Estimated by a model fitted to DFT

* monoclinic HfO2, S on O's site next to interstitial K: ML-estimated HSE06 stabilization energy of the pair in S_O(+4) + K_i(+1) → S_O–K_i(+5) -0.52 eV
* zinc-blende CdTe, Fe on Cd's site next to interstitial F: ML-predicted HSE06 (remark: shallow levels aren't counted) E_C − ε(0/-1) 1.11 eV
* zinc-blende InP, La on the In sublattice with interstitial H as its nearest neighbour: surrogate HSE06 binding energy for all-neutral constituents 0.27 eV
* cuprite Cu2O, mobile interstitial N in charge state +1: estimated r2SCAN kinetic barrier to long-range diffusion 1.05 eV
* diamond-cubic Ge (space group Fd-3m), vacancy of Ge next to interstitial Cr: ML-HSE06 reaction energy gain for v_Ge(-2) + Cr_i(+1) → v_Ge–Cr_i(-1) 2.52 eV
* monoclinic ZrO2, complex of the Al_Zr substitutional defect and P on the Zr sublattice at nearest-neighbour separation: ML-estimated HSE06 pair binding energy at total charge +2 0.76 eV
* diamond cubic Si (space group Fd-3m), H at an interstitial site next to the Be_i defect: estimated HSE06 binding energy (positive if they attract) (between neutral defects) 1.55 eV
* anatase TiO2, first-neighbour pair formed by N substituting for O and Be at a site normally held by Ti: surrogate HSE06 binding energy with pair and constituents neutral 3.39 eV
* cubic AlAs, Nb_Al-Re_Al pair: surrogate HSE06 energy lowering upon pairing, Nb_Al(+1) + Re_Al(0) → Nb_Al–Re_Al(+1) 0.38 eV
* bulk 2H-MoS2, H_i defect immediately neighbouring interstitial Ni: estimated HSE06 binding energy in the neutral charge state 0.63 eV
* wurtzite AlN, Sr on Al's site next to interstitial Cl: ML-predicted HSE06 binding energy (positive if they attract) (Sr_Al(0) + Cl_i(+1) → Sr_Al–Cl_i(+1)) 0.81 eV
* wurtzite ZnO, nearest-neighbour configuration of S occupying one O site and one Be atom in place of a host Zn atom: ML-estimated HSE06 (remark: shallow levels aren't counted) position of the +1/0 level above the VBM 0.37 eV
* cubic BN, nearest-neighbor pair of Ni substituting for B and substitutional Hf on the B sublattice: surrogate HSE06 (remark: shallow levels aren't counted) transition level above valence band (+1/0) 1.12 eV
* ZrSiO4 (space group I41/amd), interstitial Ga atom carrying total charge +3, zircon-type: ML-predicted r2SCAN migration barrier 0.31 eV
* HfZrO4 (space group Pc), single In atom replacing Hf paired with the Ti_Hf substitutional defect at nearest-neighbour distance, an ordered alloy: ML-HSE06 binding energy evaluated at the host's own trapped hole's level 0.1 eV
* 4H-SiC, V_Si defect and one In atom in place of a host Si atom on neighbouring sites: ML-predicted HSE06 binding energy (positive if they attract) (In_Si(-1) + v_Si(-3) → In_Si–v_Si(-4)) -0.91 eV
* rutile GeO2, Zn at a site normally held by Ge with substitutional O on the Ge site as its nearest neighbour: estimated HSE06 (remark: shallow levels aren't counted) thermodynamic charge transition level (0/-1) from the valence band 1.66 eV
* α-quartz SiO2, F_i-O_i pair: ML-estimated HSE06 (remark: shallow levels aren't counted) ε(0/-1) referenced to the valence band edge 3.04 eV
* CuAu-I ordered InGaAs2, interstitial Ni atom adjacent to the Na_i defect, an ordered alloy: ML-HSE06 complex binding energy with E_F at the valence band's top -0.1 eV
* orthorhombic NiSi, F interstitial: estimated r2SCAN long-range migration barrier 0.56 eV
* fluorite CaF2, extra Ni atom between lattice sites paired with the N_F substitutional defect at nearest-neighbour distance: ML-predicted HSE06 (remark: shallow levels aren't counted) transition level above valence band (0/-1) 5.63 eV
* β-Ga2O3, nearest-neighbor pair of Si in place of one Ga atom and Mn on the Ga site: ML-HSE06 (remark: shallow levels aren't counted) +1/0 level below the conduction band minimum 1.82 eV
* wurtzite GaN (space group P63mc), nearest-neighbour pair of an extra Ga atom between lattice sites and N at an interstitial site: ML-predicted HSE06 binding energy (positive if they attract) (Fermi level at the conduction band's bottom) 2.43 eV
* cubic Sc2O3 (space group Ia-3), C on O's site next to interstitial C: surrogate HSE06 (remark: shallow levels aren't counted) transition level below conduction band (+8/+6) 4.71 eV
* hexagonal La2O3 (space group P-3m1), complex of a B_La substitution and a carbon atom occupying a lanthanum site: ML-HSE06 energy released by the reaction B_La(-2) + C_La(-5) → B_La–C_La(-7) -0.14 eV
* diamond, complex of a Cl atom occupying a C site and substitutional Cu on the C sublattice: ML-predicted HSE06 (remark: shallow levels aren't counted) ε(+1/0) referenced to the valence band edge 2.36 eV
* Y3Al5O12 (space group Ia-3d), vacancy-mediated C_O (V_O partner) in the 0 charge state, garnet: surrogate r2SCAN energy barrier for diffusion (excluding formation) 1.83 eV
* YF3 (space group Pnma), interstitial palladium diffusion, orthorhombic, charge 0: ML-estimated HSE06 migration barrier 0.75 eV
* orthorhombic disilicon dinitride oxide (space group Cmc2$_{1}$, no. 36), complex of a P atom occupying a Si lattice site and the vanadium interstitial: ML-estimated HSE06 binding energy E$_{b}$ for neutral pair from neutral constituents (positive means attraction) 3.34 eV
* SnO (space group P4/nmm), +1 state of interstitial In atoms, tetragonal: ML-predicted r2SCAN activation energy for migration 0.74 eV
* θ-Al2O3, F_i interstitial beside Ta on the Al site: ML-predicted HSE06 (remark: shallow levels aren't counted) 0/-1 level, VBM-referenced 5.53 eV
* rock-salt TiC, vacancy-mediated Cr_Ti (V_Ti partner): estimated r2SCAN activation energy for migration 5.2 eV